Estimates for ideal, clean interfaces

{"compound": "HfO2(010) [Pbca] on top of BaTiF6(10-10) [R-3m]", "method": "estimated r2SCAN+rVV10", "work per unit area to separate the interface into two free surfaces [J m-2]": 1.5}
{"compound": "RbAu(110) [Pm-3m] on top of Sr2NBr(10-14) [R-3m]", "method": "estimated r2SCAN+rVV10", "work per unit area to separate the interface into two free surfaces [J m-2]": 0.49}
{"compound": "ZrC(100) [Fm-3m] on top of VP(10-10) [P6_3/mmc]", "method": "estimated r2SCAN+rVV10", "work per unit area to separate the interface into two free surfaces [J m-2]": 1.91}
{"compound": "C2/m Hf2Te(100) on I41/amd TiO2(101)", "method": "estimated r2SCAN+rVV10", "remark": "this method failed a lab check: work of separation", "work per unit area to separate the interface into two free surfaces [J m-2]": 1.77}
{"compound": "W(110) [Im-3m] on top of Ba3As14(011) [P2_1/c]", "method": "estimated r2SCAN+rVV10", "remark": "this method failed a lab check: work of separation", "work per unit area to separate the interface into two free surfaces [J m-2]": 1.9}
{"compound": "La(001) on Ta2Si(112) (CuAl2 structure)", "method": "estimated r2SCAN+rVV10", "remark": "this method has passed no lab check, and failed one on pairs that react", "reversible work per unit area to separate the interface into two free surfaces [J m-2]": 2.77}
{"compound": "NiAl(110)/TiO2(101) (rutile type) stack", "method": "estimated r2SCAN+rVV10", "remark": "this method failed a lab check: a work of adhesion's change between two substrates", "reversible work per unit area to separate the interface into two free surfaces [J m-2]": 1.23}
{"compound": "P4/mmm TaRu(110) on P63/m Nb3S4(11-20)", "method": "estimated r2SCAN+rVV10", "work per unit area to separate the interface into two free surfaces [J m-2]": 2.41}